# Predictions of a model fitted to DFT for possibly hypothetical materials (not calculations)

crystal, symmetry, theory, me* [m₀]
Ca2ScGe2SO9, #2, ML-DFT-r2SCAN, 1.4
LiAgH6F8, #5, ML-DFT-r2SCAN, 0.7
AlGaFeC3O3, Pnma, ML-r²SCAN+rVV10, 2.6
Sr2AgBi, #225, ML-r²SCAN+rVV10, 0.15
Y2MgNiO6, R-3, ML-r²SCAN+U, 2.5
K2CaYbBi2, #115, ML-r²SCAN+rVV10, 0.4
VMn3Ga4O12, #204, ML-r²SCAN+U, 11
RbNa3GeSe3O10, P21/m, ML-DFT-r2SCAN, 1.3
CaSnO2(OH)2, Fdd2, "ML-HSE06 with spin-orbit coupling where it matters, over all directions", 0.4
Cs2AgBiF6, #225, ML-DFT-r2SCAN, 0.9
BaSn3CO4F10, #9, ML-DFT-r2SCAN, 0.7
KLiMoCl6, #9, ML-r²SCAN+U+rVV10, 7